A fitted model's guesses (not calculations)

formula	symmetry	system	theory	result
Al$_2$CrTm$_3$	Cmmm	(001) slab	ML-r²SCAN	adsorption energy of H by r2SCAN -1.02 eV
BiSn$_2$Sr$_2$	P4/mbm	(110) slab	ML-RPBE	adsorption energy of N by RPBE 0.81 eV